None of the values below was calculated or measured; each is a machine-learned estimate of what the named method would yield. Some random noise has been added.

Density functional theory with surrogate HSE06 puts the binding energy (neutral pair relative to its separate neutral parts, positive if bound) for the Cd_Si substitutional defect next to N occupying one Si site in SiGe at about 1.5 eV.
Modelling silicon containing one O atom in an interstitial position and the Cr interstitial as nearest neighbours with surrogate HSE06, one finds that the defect-pair binding energy (all species neutral, positive for attraction) is 0.4 eV.
The surrogate HSE06 data give the binding energy (drop in energy from two distant neutral defects to one neutral pair) for a substitutional O atom next to Mg occupying one Ge site in Ge (Fd-3m) as 2.77 eV.
Note on the defect in Ge (Fd-3m) made by adding an extra Mo atom between lattice sites to a monovacancy with three Si substituted in its first shell: trapping energy (energy released when the neutral cluster binds one more neutral interstitial) with surrogate HSE06 is 3.7 eV.
Evaluating the neutral-pair binding energy for Al occupying one Si site and one Au atom in place of a host Ge atom in adjacent positions in the SiGe, ordered as zinc blende (the real alloy is random) lattice with surrogate HSE06 gives 0.6 eV.
The interstitial binding energy (relative to the existing neutral cluster and a distant neutral interstitial, positive if bound) for the Mo interstitial bound to a vacancy with one Se on neighbouring lattice sites in silicon, according to surrogate HSE06, is 3.3 eV.
For a system consisting of the vacancy-centred P2V cluster in Ge after capturing an extra Al atom between lattice sites, the surrogate HSE06 attachment energy (one extra neutral interstitial joining a neutral cluster, positive if bound) is 5.2 eV.
For interstitial Ru as a nearest neighbour of substitutional Ni on the Si site in SiGe, ordered as zinc blende (the real alloy is random), the surrogate HSE06 pair binding strength (energy by which the neutral pair lies below its separate neutral constituents) is 1.7 eV.
The surrogate HSE06 functional places the binding energy (drop in energy from two distant neutral defects to one neutral pair) for a defect pair in germanium with one Li atom in place of a host Ge atom next to the Ta-on-Ge substitution at 2.5 eV.
Surrogate HSE06 binding energy (cost of moving the two defects far apart, all species neutral) for the nearest-neighbour configuration of an extra Ni atom between lattice sites and Ni occupying one Si site in SiGe (F-43m): 1.5 eV.
Based on surrogate HSE06, the pairwise binding energy for a defect pair in SiGe, ordered as zinc blende (the real alloy is random) with substitutional Zr on the Ge site next to Cd substituting for Ge (remark: all defects neutral) is estimated at 0.79 eV.
For interstitial Al with one B atom in place of a host Si atom as its nearest neighbour in SiGe, ordered as zinc blende (the real alloy is random) (remark: all defects neutral), the surrogate HSE06 defect-pair binding energy is 1.50 eV.
The value we adopt for the surrogate HSE06 interstitial-to-cluster binding energy of a cluster of four S substituted next to a vacancy in Si after capturing one Cr atom in an interstitial position (remark: all defects neutral) is 0.3 eV.
Q: What is the surrogate HSE06 trap binding energy (last interstitial only, all species neutral, positive if trapped) for a single vanadium interstitial added to a cluster of three Zn substituted next to a vacancy in silicon? A: 1.91 eV.
